At the ML-r2SCAN+rVV10 level, orthorhombic La₅AsS₄ in Immm shows an rms electron group velocity at E_F of 6.90 ×10⁵ m/s.
At the ML-DFT-r2SCAN level, tetragonal Al₄Ga₃HfLa₂ in P4̄m2 shows an rms electron group velocity at E_F of 4.38 ×10⁵ m/s.
According to ML-DFT-r2SCAN, hexagonal Ga₃IrRhZr₃ in P6̄ has an rms electron group velocity at E_F of 4.41 ×10⁵ m/s.
According to ML-DFT-r2SCAN, orthorhombic Ni₂₄In₄Zn₁₂Zr₂La₅ in Amm2 has an rms electron group velocity at E_F of 2.77 ×10⁵ m/s.
According to ML-DFT-r2SCAN, hexagonal Sn₂PtIn₆ in P6̄2m has an rms electron group velocity at E_F of 8.6 ×10⁵ m/s.
At the ML-r2SCAN+rVV10 level, orthorhombic Mo₂Sb₃P₂ in Pmmm shows an rms electron group velocity at E_F of 3.40 ×10⁵ m/s.
At the ML-DFT-r2SCAN level, tetragonal Au₅RuLa₈ in I4̄ shows an rms electron group velocity at E_F of 1.70 ×10⁵ m/s.
According to ML-DFT-r2SCAN, tetragonal ordered In₀.₂Ga₀.₄Al₀.₄ in P4/mbm has an rms electron group velocity at E_F of 12.4 ×10⁵ m/s.
At the ML-DFT-r2SCAN level, orthorhombic AlRhP in Pnma shows an rms electron group velocity at E_F of 5.47 ×10⁵ m/s.
At the ML-DFT-r2SCAN level, LiIr5Pt6 in Cmmm shows an rms electron group velocity at E_F of 3.68 ×10⁵ m/s.
At the ML-DFT-r2SCAN level, hexagonal Ni₇TaZr₇GeAs₈ in P6₃mc shows an rms electron group velocity at E_F of 2.39 ×10⁵ m/s.
According to ML-DFT-r2SCAN, tetragonal In₃AuBa₄ in P4/mmm has an rms electron group velocity at E_F of 5.36 ×10⁵ m/s.
According to ML-DFT-r2SCAN, orthorhombic Ca₂YAl₁₂Si₃Au in Amm2 has an rms electron group velocity at E_F of 6.36 ×10⁵ m/s.
At the ML-DFT-r2SCAN level, hexagonal Ag₃Ca₆In₂ in P6̄2m shows an rms electron group velocity at E_F of 3.70 ×10⁵ m/s.
According to ML-r2SCAN+rVV10, monoclinic Pr₂P₅ in P2₁/m has an rms electron group velocity at E_F of 3.62 ×10⁵ m/s.
At the ML-DFT-r2SCAN level, monoclinic Sn₄Pt₂La₃ in C2/m shows an rms electron group velocity at E_F of 3.68 ×10⁵ m/s.
According to ML-DFT-r2SCAN, orthorhombic RhO₃Ga₂ in Pmc2₁ has an rms electron group velocity at E_F of 4.71 ×10⁵ m/s.
At the ML-DFT-r2SCAN level, Li2HoTh12Sc in Pmmm shows an rms electron group velocity at E_F of 3.19 ×10⁵ m/s.
According to ML-DFT-r2SCAN, cubic SnRhCrMn in F4̄3m has an rms electron group velocity at E_F of 4.40 ×10⁵ m/s.
According to ML-DFT-r2SCAN, monoclinic Ca₄Cu₃Pd₂ in C2/m has an rms electron group velocity at E_F of 5.82 ×10⁵ m/s.
According to ML-DFT-r2SCAN, orthorhombic Ir₂Sr in Pnma has an rms electron group velocity at E_F of 2.99 ×10⁵ m/s.
At the ML-DFT-r2SCAN level, Cu7Ge4PdPt6 in P1 shows an rms electron group velocity at E_F of 5.67 ×10⁵ m/s.
At the ML-DFT-r2SCAN level, orthorhombic ordered W₁.₅Mo₁.₅B₂ in Amm2 shows an rms electron group velocity at E_F of 5.72 ×10⁵ m/s.
At the ML-DFT-r2SCAN level, tetragonal CuNi₃Mg₂Sb₄ in P4̄m2 shows an rms electron group velocity at E_F of 6.18 ×10⁵ m/s.
According to ML-DFT-r2SCAN, tetragonal Ga₂IrNiCa in I4̄m2 has an rms electron group velocity at E_F of 5.71 ×10⁵ m/s.
According to ML-DFT-r2SCAN, tetragonal Sr₂La₄In₃Sb₉Rh₁₂ in P4̄m2 has an rms electron group velocity at E_F of 3.59 ×10⁵ m/s.
According to ML-DFT-r2SCAN, tetragonal InZn₂Pd₄Ge in P4/mmm has an rms electron group velocity at E_F of 9.0 ×10⁵ m/s.
At the ML-DFT-r2SCAN level, monoclinic Ta₃Ca₂Si₄ in P2₁/c shows an rms electron group velocity at E_F of 2.62 ×10⁵ m/s.
At the ML-r2SCAN+rVV10 level, cubic Sn₄SbTe₂O in Fm3̄m shows an rms electron group velocity at E_F of 6.50 ×10⁵ m/s.
According to ML-DFT-r2SCAN, orthorhombic Ni₃PtSr₂ in Fmmm has an rms electron group velocity at E_F of 3.36 ×10⁵ m/s.
At the ML-DFT-r2SCAN level, NiPtIn6 in Pca21 shows an rms electron group velocity at E_F of 8.3 ×10⁵ m/s.
According to ML-DFT-r2SCAN, CaPtY4 in Pmma has an rms electron group velocity at E_F of 2.16 ×10⁵ m/s.